Estimated by a model fitted to DFT

Q: What does surrogate r2SCAN+rVV10 give for orthorhombic AuSn4(001) grown on cubic CsPbF3(100) (remark: this method failed a lab check: work of separation)?
A: The work of separation is 0.39 J/m².

Q: What does surrogate r2SCAN+rVV10 give for Fd-3m ScNi2(100) on P4/mmm TiAlN2(001) [rock salt (100)]?
A: The work of separation is 2.89 J/m².

Task: estimate the surrogate r2SCAN+rVV10 result for cubic Ir3Ge7(100) grown on cubic AlSb(100) (remark: this method failed a lab check: work of separation).
Answer: work of separation 1.78 J/m²

Q: What does surrogate r2SCAN+rVV10 give for Pnnm CuSe2(010) on Fm-3m HgF2(111) (remark: this method failed a lab check: work of separation)?
A: The work of separation is 0.74 J/m².

Task: estimate the surrogate r2SCAN+rVV10 result for cubic CoGa(110) grown on tetragonal ZrAl3(001).
Answer: work of separation 3.2 J/m²

Q: What does surrogate r2SCAN+rVV10 give for Fm-3m TiC(100) on Fm-3m ErAs(100)?
A: The work of separation is 1.17 J/m².

Task: estimate the surrogate r2SCAN+rVV10 result for cubic Li2S(111) grown on monoclinic LaNbO4(22-1).
Answer: work of separation 0.82 J/m²

Task: estimate the surrogate r2SCAN+rVV10 result for cubic FeRh(100) grown on cubic ScPd3(100).
Answer: work of separation 3.93 J/m²